Estimated by a model fitted to DFT

With estimated r2SCAN, we obtain for vacancy-mediated S_O (V_O partner) in the 0 charge state in ZrO2 (tetragonal) a migration enthalpy of 2.69 eV.